Estimates for ideal, clean interfaces

At the ML-estimated r2SCAN+rVV10 level, a cubic LaSe(100)/chalcopyrite-type CuPN2(101) stack (remark: this method failed a lab check: work of separation) shows a W_sep of 2.93 J m-2. According to ML-estimated r2SCAN+rVV10, Fd-3m YPt2(110) on P63mc GaN(10-10) (remark: this method failed a lab check: work of separation) has a W_sep of 2.38 J m-2. At the ML-estimated r2SCAN+rVV10 level, a hexagonal Ti2AlC(0001)/tetragonal Mo2B(101) stack shows a W_sep of 4.83 J m-2. According to ML-estimated r2SCAN+rVV10, a tetragonal Pd4S(110)/tetragonal SnO2(101) stack (remark: this method failed a lab check: work of separation) has a W_sep of 1.81 J m-2. At the ML-estimated r2SCAN+rVV10 level, the interface between Rh(111) and rock salt-type BaO(001) (remark: this method failed a lab check: a work of adhesion's change between two substrates) shows a W_sep of 1.13 J m-2. At the ML-estimated r2SCAN+rVV10 level, a TaN(10-10) [P-6m2]/tetragonal SnO2(110) stack (remark: this method failed a lab check: work of separation) shows a W_sep of 1.3 J m-2. According to ML-estimated r2SCAN+rVV10, Im-3m Fe(110) on P63/mmc Ti2InN(0001) has a W_sep of 5.02 J m-2. According to ML-estimated r2SCAN+rVV10, a hexagonal VP(10-10)/tetragonal Nb3Si2(100) stack has a W_sep of 3.17 J m-2. At the ML-estimated r2SCAN+rVV10 level, a TiO2(100) [P42/mnm]/rhombohedral KLaTe2(10-11) stack shows a W_sep of 0.62 J m-2. According to ML-estimated r2SCAN+rVV10, a fcc Au(111)/orthorhombic YCuS2(001) stack (remark: this method failed a lab check: work of separation) has a W_sep of 0.74 J m-2. At the ML-estimated r2SCAN+rVV10 level, the interface between La(001) and C(110) (diamond type) (remark: this method failed its lab check) shows a W_sep of 3.76 J m-2. At the ML-estimated r2SCAN+rVV10 level, a fcc Cu(111)/orthorhombic Ba2PdF6(111) stack (remark: this method failed a lab check: work of separation) shows a W_sep of 0.47 J m-2.